Every entry in this file is a machine-learned estimate of what the listed functional would return, not a calculated or measured result. Some random noise has been added.

Within surrogate r2SCAN, the relaxed work of separation for the Ca(001)/β-gallia-type Ga2O3(100) interface with B at an areal density of 9.1 nm^-2 (remark: not checked against measurements) comes to 1.15 J/m².
Property: relaxed adhesion energy (work per area to split the interface, minimized over which surface keeps the impurity); system: a film of Pt(001) on PtCoO2(01-12) (delafossite structure) with an amount of H equivalent to 0.44 ML at the interface (remark: this method has passed no lab check, and failed one on pairs that react); surrogate r2SCAN+rVV10 value: about 2.05 J/m2.
The short answer is that the surrogate r2SCAN+rVV10 relaxed film-substrate work of separation for Sn(100) bonded to ruthenium diboride-type RuB2(110) with F at 0.83 monolayer coverage in between (remark: this method has passed no lab check, and failed one on pairs that react) is 0.33 J/m2.
Surrogate r2SCAN puts the relaxed adhesion energy (work per area to split the interface, minimized over which surface keeps the impurity) for W(110) on ZrC(001) (rock salt structure) with 11.3 C atoms per square nanometre where the two meet (remark: not checked against measurements) at 3.6 J/m2.
Here the relaxed work of separation (impurity left on the energetically preferred surface) for a film of Al(111) on β-silicon nitride-type Si3N4(10-10) with an amount of S equivalent to 0.64 ML at the interface (remark: this method failed its lab check) is given by surrogate r2SCAN+rVV10 as 1.82 J/m2.
We report the surrogate r2SCAN+rVV10 relaxed work of separation (impurity left on the energetically preferred surface) for Ir(111) on Sr-ended orthorhombic perovskite-type SrHfO3(010) with 9.0 atoms of Cl per square nanometre where the two meet (remark: this method failed a lab check: a work of adhesion's change between two substrates) as about 1.11 J/m2.
Surrogate r2SCAN separation energy per unit area (after relaxation, impurity kept on the side that minimizes the energy) for Tl(0001)/CoSi(001) (FeSi structure) with an amount of O equivalent to 1.22 ML between film and substrate (remark: not checked against measurements): 1.0 J/m2.
The surrogate r2SCAN work of separation (relaxed separated slabs minus the joined interface, per unit area, with the impurity on its preferred side) for an overlayer of Sb(0001) on wurtzite-type ZnO(10-10) with an amount of Zr equivalent to 2.00 ML at the buried interface (remark: not checked against measurements) is 1.9 J/m².
Based on surrogate r2SCAN, the interfacial work of separation (both surfaces relaxed, impurity retained by the one that binds it more strongly) for an interface holding 2.7 atoms of Cl per square nanometre between Ca(001) and rhenium diboride-type ReB2(11-20) (remark: not checked against measurements) is estimated at about 2.1 J/m2.
Question: For the Ir(111)/Fe2P-type Pd2Si(0001) junction incorporating B at an areal density of 12.0 nm^-2 (remark: not checked against measurements), what is the work of separation after relaxation in surrogate r2SCAN? Answer: 2.67 J/m².
The value we adopt for the surrogate r2SCAN film-substrate work of separation (including relaxation, with the impurity remaining on the surface where it is more stable) of an interface holding an amount of Cl equivalent to 1/3 ML between Al3Sc(111) and Al-ended V2AlC(0001) (211 MAX structure) (remark: not checked against measurements) is 0.1 J/m².
Applied to a film of Nb(110) on polar orthorhombic hafnia-type ZrO2(210) with B at 0.67 monolayer coverage at the interface (remark: this method failed a lab check: a work of adhesion's change between two substrates), surrogate r2SCAN+rVV10 gives the relaxed work of separation as 2.12 J/m2.
The surrogate r2SCAN result for the relaxed work of separation (impurity left on the energetically preferred surface) of TaN(001) (rock salt structure) covered first with 1.7 atoms of H per square nanometre and then with Na(110) (remark: not checked against measurements) is about 0.5 J/m2.
